Estimates, from a fitted model

For comparison, La2RhCoO6 has an ML-estimated static dielectric constant of 19.0. For comparison, DyMn4B3O10 has an ML-estimated static dielectric constant of 12.2.